Within ML-r2SCAN, Ba8InGa3Ag5Pd2 in P2/m is found to have an unscreened Drude plasma frequency ħω_p of 2.02 eV.
orthorhombic AlVO4 (aluminum vanadate) in Cmcm, #63 was studied in ML-r2SCAN, where its average elastic wave velocity v_m equals 5.21 km/s.
Within ML-r2SCAN+U, rhombohedral SmNiO3 (samarium nickelate) in R-3c, #167 is found to have an electronic DOS g(E_F) of 0.114 per eV per atom.
hexagonal SnNiAl2 in P63/m, #176 was studied in ML-r2SCAN, where its electronic DOS g(E_F) equals 0.318 per eV per atom.
Within ML-r2SCAN, orthorhombic NbMnSi2 in Pbam, #55 is found to have an energy change from FM to the most stable non-FM ordering of -29 meV per magnetic atom.
Within ML-r2SCAN, monoclinic ZrMgZn11 in C2/m, #12 is found to have a smallest principal plasma frequency of 4.29 eV.
Zr3PtCu2Al3 in P-62m was studied in ML-r2SCAN, where its elastic stiffness C13 equals 112 GPa.
hexagonal Ba4Nb2O9 in P63/m, #176 was studied in ML-r2SCAN, where its total IR intensity equals 13158 km/mol.
Within ML-r2SCAN, hexagonal MoCu2 in P63/mmc, #194 is found to have an electronic DOS g(E_F) of 0.558 per eV per atom.
Within ML-r2SCAN+rVV10, rhombohedral RbLiNpO3 in R32, #155 is found to have an atomic volume of 15.6 Å³/atom.
Within ML-r2SCAN+rVV10, monoclinic Si3Ge2Te2Se3O5 in Pm, #6 (at T = 300 K) is found to have a 100 × κ_C/(κ_P + κ_C) of 5.6.
Within ML-r2SCAN, rhombohedral Ca24Sc16Ni5Ge10 in R32, #155 is found to have an atomic volume of 26.3 Å³/atom.